A F-for-Te substitution (FTe) in Cd2OTe (space group I-42d) was studied in an ML model of the study of a defect (r2SCAN, against HSE06's band edges) (remark: further charges may be stable), where its defect's formation energy in mid-gap, under the growth that favours it equals -0.21 eV.
Within ML-r2SCAN meta-GGA, Ba2MnPt4Sn3 (space group P-4m2) is found to have a plasma frequency of 3.19 eV.